According to ML-r2SCAN meta-GGA, NiB6Mo6Ru (space group C2/m, no. 12) has an elastic constant (C13) of 203 GPa.
At the ML-r2SCAN meta-GGA level, Ga5PdSc4 (space group I4/mmm, no. 139) shows an elastic constant (C13) of 62 GPa.
According to ML-r2SCAN+U, Ca2GeTa2O8 (space group C2/c) has an elastic constant (C13) of 69 GPa.
At the ML-r2SCAN meta-GGA level, Sn2IrRhSr (space group P4/nmm, no. 129) shows an elastic constant (C13) of 91 GPa.
At the ML-r2SCAN meta-GGA level, CuFe6Ge3Te6 (space group I4, no. 79) shows an elastic constant (C13) of 34 GPa.
At the ML-r2SCAN meta-GGA level, KNbTeO6 (space group P312) shows an elastic constant (C13) of 21 GPa.
According to ML-r2SCAN+U, Ni4K5SbO15 (space group P-1, no. 2) has an elastic constant (C13) of 29 GPa.
At the ML-r2SCAN meta-GGA level, NbSrAsO6 (space group P312, no. 149) shows an elastic constant (C13) of 54 GPa.
According to ML-r2SCAN meta-GGA, Ir3HfSc2Ge3 (space group Amm2, no. 38) has an elastic constant (C13) of 132 GPa.
At the ML-r2SCAN meta-GGA level, Ni2GaS3 (space group Cc) shows an elastic constant (C13) of 58 GPa.
At the ML-r2SCAN meta-GGA level, Zr6PN2 (space group P-62m, no. 189) shows an elastic constant (C13) of 113 GPa.
At the ML-r2SCAN meta-GGA level, SnAuTa2 (space group I4/mmm, no. 139) shows an elastic constant (C13) of 141 GPa.
At the ML-r2SCAN meta-GGA level, Zr2Mn2SiPd9Ru2 (space group P4mm) shows an elastic constant (C13) of 149 GPa.
According to ML-r2SCAN+U and HSE06, V3MgO8 (space group C2, no. 5) has an elastic constant (C13) of 34 GPa.
According to ML-r2SCAN meta-GGA, Mn4Ta3Ti (space group P4/mmm, no. 123) has an elastic constant (C13) of 125 GPa.
At the ML-r2SCAN meta-GGA level, AlGaFe2Zn (space group I-4m2, no. 119) shows an elastic constant (C13) of 84 GPa.
According to ML-r2SCAN meta-GGA, SnAlMn2B2 (space group P-42m, no. 111) has an elastic constant (C13) of 53 GPa.
According to ML-r2SCAN meta-GGA, Cu6Sr2BaAs6 (space group P4/nmm, no. 129) has an elastic constant (C13) of 53 GPa.
At the ML-r2SCAN and HSE06 level, Y3SbO7 (space group C2221) shows an elastic constant (C13) of 102 GPa.
At the ML-r2SCAN meta-GGA level, Al3Au2Sr2 (space group C2/m, no. 12) shows an elastic constant (C13) of 35 GPa.
According to ML-r2SCAN meta-GGA, Pd2Ag6Au3 (space group P-1) has an elastic constant (C13) of 98 GPa.
According to ML-r2SCAN meta-GGA, Al4AuFe5 (space group P4/mmm, no. 123) has an elastic constant (C13) of 113 GPa.
At the ML-r2SCAN meta-GGA level, Y2SiO7C (space group P-1, no. 2) shows an elastic constant (C13) of 93 GPa.
According to ML-r2SCAN+rVV10, TbSbTe (space group P4/nmm, no. 129) has an elastic constant (C13) of 35 GPa.
According to ML-r2SCAN meta-GGA, Ga2ScCa8 (space group C2/m, no. 12) has an elastic constant (C13) of 13 GPa.
According to ML-r2SCAN meta-GGA, InCu4Mn (space group C2/m, no. 12) has an elastic constant (C13) of 75 GPa.
At the ML-r2SCAN meta-GGA level, Mg2BaSb3 (space group Pbam, no. 55) shows an elastic constant (C13) of 23 GPa.
At the ML-r2SCAN meta-GGA level, Nd2CuNi3B4C2 (space group Immm) shows an elastic constant (C13) of 116 GPa.
According to ML-r2SCAN meta-GGA, GaZn2Au4Mg (space group R-3m, no. 166) has an elastic constant (C13) of 87 GPa.
According to ML-r2SCAN+rVV10, YBa2GeS5 (space group Cmc21, no. 36) has an elastic constant (C13) of 30 GPa.
At the ML-r2SCAN meta-GGA level, Ni4RhCa (space group Pmma, no. 51) shows an elastic constant (C13) of 89 GPa.
According to ML-r2SCAN meta-GGA, Ag3Fe (space group P63/mmc) has an elastic constant (C13) of 76 GPa.